Predictions of a model fitted to DFT for possibly hypothetical materials:

When amorphous B56As38Al6 oxide is calculated with ML-r2SCAN with HSE06's shift (remark: a learned potential made the glass; this method failed a lab check), the predicted Tauc gap is 5.6 eV. We ran ML-r2SCAN with HSE06's shift on melt-quenched amorphous 74.2TiO2-25.8Bi2O3 (mol%) (remark: a learned potential made the glass; this method failed a lab check) and found that its predicted Tauc gap is 3.6 eV.